- I4/mmm In(110) on Ia-3 AgSbF6(100): ML-r²SCAN+rVV10 (remark: this method failed a lab check) work per unit area to separate the interface into two free surfaces 0.83 J/m2
- a-Fe0.5N0.18H0.32 (ρ = 2.378 g/cm³): ML-r²SCAN+rVV10 (remark: a learned potential made the glass) energy of formation 0.16 eV per atom
- HgMgTe2 (space group R3m), (11-20) surface: ML-r²SCAN γ_surf 0.26 J/m2
- orthorhombic SiSe2 (100) with a cubic NaCl (100) overlayer: ML-r²SCAN+rVV10 (remark: this method failed a lab check) work per unit area to separate the interface into two free surfaces 0.14 J/m2
- Nb10Ge6P (space group P-31m): ML-r²SCAN estimated band gap Eg 0.00 eV
- Rb2Sn4SBr8 (space group I4/m): ML-HSEsol εs 19.2
- Zr2Fe20CoB6 (space group Fm-3m): ML-r²SCAN estimated band gap Eg 0.00 eV
- YAuZn11 (space group C2/m): ML-r²SCAN estimated band gap Eg 0.00 eV
- Rb2Sc2HfO6 (space group C2/m): ML-r²SCAN+rVV10 effective mass of a hole (m*h) 2.27 mₑ
- LiSr3OsO6 (space group C2/c): ML-r²SCAN εs 15.0
- MgBeTe2 (space group P-4m2), interstitial Mg, in the growth that favours it most: ML-r²SCAN+rVV10 with HSE06 band edges (remark: further charges may be stable) formation energy with the Fermi level at midgap 2.24 eV
- C7H10N2O (space group Pca2_1): ML-r²SCAN B0 11.1 GPa